{"formula": "orthorhombic In-Cu-Sn-Ru compound InCu8Sn7Ru16", "sg": "Pbcm, #57", "xc": "ML-r²SCAN", "Drude plasma frequency [eV]": 3.48}
{"formula": "orthorhombic Ba2 Mg2 Mn4 O13 Zr1", "sg": "Cmc21, #36", "xc": "ML-r2SCAN+U", "elastic shear modulus [GPa]": 66}
{"formula": "cubic Lu6Mg2CdS12 (lutetium magnesium cadmium sulfide)", "sg": "Fd-3m, #227", "xc": "ML-r²SCAN", "average lattice thermal conductivity κL at room temperature without isotope scattering (Boltzmann transport equation, r2SCAN) [W/mK]": 5.2}
{"formula": "a-Zn0.53B0.37Ta0.1O1.33", "xc": "ML-r2SCAN+rVV10", "remark": "a learned potential made the glass", "E [GPa]": 79}
{"formula": "orthorhombic Y-Sn compound Y5Sn", "sg": "Cmmm, #65", "xc": "ML-r²SCAN", "elastic shear modulus [GPa]": 27.8}
{"formula": "orthorhombic Mn5AlB4 (manganese aluminum boride)", "sg": "Pmmm, #47", "case": "(021) slab", "xc": "ML-RPBE", "DFT-RPBE adsorption energy E_ads of O [eV]": -1.09}
{"formula": "BaCo2(AsO4)2", "sg": "P21/c", "xc": "ML-r2SCAN+U and HSE06", "electronic dielectric constant": 3.05}
{"formula": "tetragonal Cu2 O4 Si1", "sg": "I41/amd, #141", "xc": "ML-r²SCAN", "E_form [eV atom⁻¹]": -1.68}
{"formula": "amorphous Si39Sb45S16", "xc": "ML-r2SCAN with HSE06's shift", "remark": "a learned potential made the glass; this method failed a lab check", "predicted optical band gap (Tauc) [eV]": 0.53}
{"formula": "tetragonal In-Sn compound In3Sn", "sg": "P4/mmm, #123", "xc": "ML-r²SCAN", "elastic shear modulus [GPa]": 5.5}
{"formula": "rhombohedral B1 Cl12 Li1 Zr6", "sg": "R-3, #148", "xc": "ML-r2SCAN+rVV10", "mh [m_0]": 3.23}
{"formula": "monoclinic Sr2YAgSe4 (strontium yttrium silver selenide)", "sg": "P2/m, #10", "xc": "ML-HSE06", "electronic dielectric constant": 5.80}
{"formula": "cubic PbTiO3(110) on a cubic Rb2Se(110) substrate", "xc": "ML-r2SCAN+rVV10 with HSE06 band edges", "VBM of the film relative to the substrate [eV]": -0.84}
{"formula": "orthorhombic H1 Hf7 N1", "sg": "Pnma, #62", "xc": "ML-r²SCAN", "E_form [eV atom⁻¹]": -0.54}
{"formula": "NiSb2/Si(001)", "xc": "ML-r²SCAN", "interface energy E_int [J/m^2]": 0.70}
{"formula": "monoclinic SrTi2O5 (strontium titanium oxide)", "sg": "C2, #5", "xc": "ML-r²SCAN", "mh [m_0]": 2.76}
{"formula": "orthorhombic CaAl2O4 (calcium monoaluminate)", "sg": "Pbcn, #60", "xc": "ML-r2SCAN0", "electronic dielectric constant": 2.91}
{"formula": "orthorhombic O24 P6 Ti4 V1", "sg": "Pbcn, #60", "xc": "ML-r²SCAN", "predicted E_gap [eV]": 0.45}
{"formula": "monoclinic Cu1 Se2 Te1 Y4", "sg": "P2/m, #10", "xc": "ML-r2SCAN+rVV10", "Drude plasma frequency [eV]": 2.73}
{"formula": "monoclinic As2S3 (arsenious sulfide)", "sg": "P21/c, #14", "case": "N-on-As substitution (NAs)", "xc": "ML-HSE06", "remark": "further charges may be stable", "trap level Et − Ev (-/0) [eV]": 2.13}
{"formula": "monoclinic NaTlCaO3 (sodium thallium calcium oxide)", "sg": "P21/m, #11", "case": "(10-2) slab", "xc": "ML-r²SCAN", "E_vac − E_VBM [eV]": 4.56}
{"formula": "tetragonal K2MgH4(001) on a B1 MgO(100) substrate", "xc": "ML-r2SCAN+rVV10 with HSE06 band edges", "VBM of the film relative to the substrate [eV]": 0.93}
{"formula": "triclinic Ca7 Mn4 Mo4 O24 Sr1 (110)", "sg": "P1, #1", "case": "from the bulk band edges", "xc": "ML-r2SCAN+U", "E_vac − E_VBM [eV]": 4.15}
{"formula": "KAg(CN)2", "sg": "C2/c", "xc": "ML-r²SCAN", "mh [m_0]": 1.89}
{"formula": "monoclinic Ti-Sc compound TiSc5", "sg": "P21/m, #11", "xc": "ML-r²SCAN", "intraband plasma energy at the r2SCAN level [eV]": 1.79}
{"formula": "trigonal HgO (mercury monoxide)", "sg": "P3221, #154", "case": "F-on-O substitution (FO)", "xc": "an ML model of the study of a defect (r2SCAN+rVV10, against HSE06's band edges)", "remark": "further charges may be stable", "defect formation energy for a midgap Fermi level, minimized over the allowed atomic chemical potentials [eV]": 0.55}
{"formula": "In(101) on BaO(001) (rock salt structure)", "xc": "ML-r2SCAN+rVV10 with HSE06 band edges", "n-type Schottky barrier [eV]": 0.90}
{"formula": "triclinic Mn5 Nb1 O24 P6", "sg": "P1, #1", "xc": "ML-r2SCAN+U", "remark": "without LO-TO splitting", "highest phonon wavenumber at q = 0 (without LO–TO splitting) [cm-1]": 1225}
{"formula": "monoclinic DyNbO4 (dysprosium orthoniobate)", "sg": "P2/c, #13", "case": "Cl-on-O substitution (ClO), under the most favorable growth conditions for the defect", "xc": "ML-r2SCAN with HSE06 band edges", "remark": "further charges may be stable", "formation energy for EF in the middle of the band gap [eV]": 1.10}
{"formula": "tetragonal Zr2PdSb3 (zirconium palladium antimonide)", "sg": "P-4m2, #115", "case": "(001) slab", "xc": "ML-RPBE", "DFT-RPBE adsorption energy E_ads of H [eV]": 0.03}
{"formula": "monoclinic Mn3 O16 Sc3 Te2", "sg": "Cm, #8", "xc": "ML-HSE06", "predicted E_gap [eV]": 2.65}
{"formula": "Ca4MgTe5", "sg": "R-3m", "case": "at 300 K", "xc": "ML-r2SCAN+rVV10", "lattice thermal conductivity κ_pure of isotopically pure material [W/mK]": 4.1}